{"compound": "V(110) on Mo2N(101) (anti-anatase structure)", "method": "ML-r2SCAN+rVV10", "remark": "this method failed a lab check", "work of separation W_sep [J/m2]": 5.3}
{"compound": "Ir (111) coating on WSi-terminated W5Si3 (110)", "method": "ML-r2SCAN+rVV10", "remark": "this method failed a lab check", "work of separation W_sep [J/m2]": 5.5}
{"compound": "Ru (0001) coating on C-terminated Ti3AlC (001)", "method": "ML-r2SCAN+rVV10", "remark": "this method failed a lab check", "work of separation W_sep [J/m2]": 4.6}
{"compound": "Sb(0001) on TiSi2(111) (C54 structure)", "method": "ML-r2SCAN+rVV10", "remark": "this method failed a lab check", "work of separation W_sep [J/m2]": 0.7}
{"compound": "Sn (100) coating on V2O5 (001)", "method": "ML-r2SCAN+rVV10", "remark": "this method failed a lab check", "work of separation W_sep [J/m2]": 0.7}
{"compound": "Nb (110) coating on B2O3 (01−11)", "method": "ML-r2SCAN+rVV10", "remark": "this method failed a lab check", "work of separation W_sep [J/m2]": 0.9}
{"compound": "Pb (111) coating on MoO3 (100)", "method": "ML-r2SCAN+rVV10", "remark": "this method failed a lab check", "work of separation W_sep [J/m2]": 0.6}
{"compound": "CoAl (110) coating on MgTiO3 (0001)", "method": "ML-r2SCAN+rVV10", "remark": "this method failed a lab check", "work of separation W_sep [J/m2]": 0.8}
{"compound": "Ce (001) coating on SnO2 (110)", "method": "ML-r2SCAN+rVV10", "remark": "this method failed a lab check", "work of separation W_sep [J/m2]": 3.6}
{"compound": "TiN(001) on YOF(0001) (rhombohedral oxyfluoride structure)", "method": "ML-r2SCAN+rVV10", "remark": "this method failed a lab check", "work of separation W_sep [J/m2]": 0.5}
{"compound": "In (101) coating on Ta2Si (112)", "method": "ML-r2SCAN+rVV10", "remark": "this method failed a lab check", "work of separation W_sep [J/m2]": 2.4}
{"compound": "Fe (110) coating on ZrC (110)", "method": "ML-r2SCAN+rVV10", "remark": "this method failed a lab check", "work of separation W_sep [J/m2]": 4.4}